SrMgSn(PO4)2 (P-1); ML-r²SCAN; dimensionless Fröhlich hole–phonon coupling constant 9